Machine-learning estimates, not calculations

Crystal	Functional	Remark	Work of separation [J/m²]
hexagonal Pd2Ge(11-21)/chalcopyrite CuInTe2(110) interface	ML-predicted r2SCAN+rVV10	this method failed a lab check: work of separation	1.21
Pm-3m VRh3(100) on P63/mmc Lu(10-10)	ML-predicted r2SCAN+rVV10	-	4.71
Pnma Sr2Ge(010) on Pnma YCrO3(110)	ML-predicted r2SCAN+rVV10	-	1.98
R-3m RbLuS2(0001) on I4/mmm Ba2ZnN2(110)	ML-predicted r2SCAN+rVV10	-	0.19
Chevrel-phase Mo3Te4(11-20)/monoclinic TaTe2(20-1) interface	ML-predicted r2SCAN+rVV10	-	0.36
P21/m TaSe3(10-1) on P-3m1 SrZn2P2(0001)	ML-predicted r2SCAN+rVV10	this method failed a lab check: work of separation	0.37
P63/mmc WB2(0001) on Fm-3m K2O(111)	ML-predicted r2SCAN+rVV10	this method failed a lab check: work of separation	0.75
tetragonal Hf3Ge2(100)/orthorhombic Cd2GeAs4(001) interface	ML-predicted r2SCAN+rVV10	this method failed a lab check: work of separation	2.43
tetragonal MoO2(101)/orthorhombic FeP2(001) interface	ML-predicted r2SCAN+rVV10	this method failed a lab check: work of separation	2.6
trigonal CaZn2As2(0001)/cubic Rb2TeCl6(111) interface	ML-predicted r2SCAN+rVV10	-	0.35
cubic ZnTe(110)/hexagonal GdInO3(10-10) interface	ML-predicted r2SCAN+rVV10	-	0.73
cubic perovskite SrMnO3(110)/orthorhombic CaTiO3(001) interface	ML-predicted r2SCAN+rVV10	-	2.66
tetragonal Hf5Te4(110)/orthorhombic LaRhO3(001) interface	ML-predicted r2SCAN+rVV10	this method failed a lab check: work of separation	2.09
inverse perovskite Ti3InN(100)/orthorhombic YGe(001) interface	ML-predicted r2SCAN+rVV10	-	2.42
Cmcm TiSi2(010) on Fm-3m Ag(111)	ML-predicted r2SCAN+rVV10	-	2.31
L12 ThRh3(110)/cubic TlBr(110) interface	ML-predicted r2SCAN+rVV10	this method failed a lab check: work of separation	1.83